Q: What does ML-r²SCAN give for ScGe3N5 (P3m1, trigonal)?
A: The centroid of the phonon DOS is 440 1/cm.

Task: estimate the ML-r2SCAN+U result for Sm2Co(SO4)2(TeO3)2 (P-1).
Answer: centroid of the phonon DOS 423 1/cm

Q: What does ML-r²SCAN give for Sn3Sr9N2 (P-3m1, trigonal)?
A: The centroid of the phonon DOS is 130 1/cm.

Task: estimate the ML-r2SCAN+rVV10 result for In2CdSe2S2 (P1, triclinic).
Answer: centroid of the phonon DOS 161 1/cm

Task: estimate the ML-r²SCAN result for Cu2Tm2O5 (Pna21, orthorhombic).
Answer: centroid of the phonon DOS 314 1/cm

Task: estimate the ML-r²SCAN result for PdRa2F6 (P42/nmc, tetragonal).
Answer: centroid of the phonon DOS 204 1/cm

Q: What does ML-r²SCAN give for CdMgO2 (R-3m, rhombohedral)?
A: The centroid of the phonon DOS is 302 1/cm.

Q: What does ML-r2SCAN+rVV10 give for InBa2GeN (P21/m, monoclinic)?
A: The centroid of the phonon DOS is 148 1/cm.

Q: What does ML-r²SCAN give for GaScSr2O5 (Imma, orthorhombic)?
A: The centroid of the phonon DOS is 310 1/cm.

Q: What does ML-r²SCAN give for In4AuAgSe8 (P21/m, monoclinic)?
A: The centroid of the phonon DOS is 124 1/cm.

Task: estimate the ML-r²SCAN result for Si2AgMo2S4O7 (P-1, triclinic).
Answer: centroid of the phonon DOS 390 1/cm

Q: What does ML-r2SCAN+U give for ZnKF3 (I4/mcm, tetragonal)?
A: The centroid of the phonon DOS is 217 1/cm.

Q: What does ML-r2SCAN+rVV10 give for CrMo2Se4S2 (Pc)?
A: The centroid of the phonon DOS is 223 1/cm.

Task: estimate the ML-r2SCAN+rVV10 result for SrRbAs (P4/nmm, tetragonal).
Answer: centroid of the phonon DOS 95 1/cm

Task: estimate the ML-r²SCAN result for Zn3RhAs3 (C2/m, monoclinic).
Answer: centroid of the phonon DOS 146 1/cm

Task: estimate the ML-r2SCAN+rVV10 result for LiPb2US5 (Cmc21).
Answer: centroid of the phonon DOS 175 1/cm

Q: What does ML-r2SCAN+rVV10 give for Ag2SbPS4 (P1, triclinic)?
A: The centroid of the phonon DOS is 189 1/cm.

Task: estimate the ML-r²SCAN result for PbNa4O4 (P32, trigonal).
Answer: centroid of the phonon DOS 258 1/cm

Task: estimate the ML-r²SCAN result for CdSrSe2 (Pna21, orthorhombic).
Answer: centroid of the phonon DOS 114 1/cm

Q: What does ML-r²SCAN give for Pt3Ti2O10 (Cmm2, orthorhombic)?
A: The centroid of the phonon DOS is 404 1/cm.

Q: What does ML-r2SCAN+rVV10 give for PbC2O4 (C2/c)?
A: The centroid of the phonon DOS is 564 1/cm.

Q: What does ML-r²SCAN give for K3Nb3O6(GaO3)2 (P2)?
A: The centroid of the phonon DOS is 339 1/cm.

Q: What does ML-r²SCAN give for Pd2In5 (P4/mbm)?
A: The centroid of the phonon DOS is 101 1/cm.

Task: estimate the ML-r²SCAN result for In2Nb2C3 (C2/m, monoclinic).
Answer: centroid of the phonon DOS 343 1/cm